Compound, Symmetry, Case, Method, Result
monoclinic RbMgBO3, "P21/c, no. 14", at 300 K, ML-r2SCAN, median τ_ph (heat carriers) 3.51 ps
EuRe3Ag2GeP4, P-6m2, -, ML-r2SCAN, reflectivity at 633 nm 43.7 %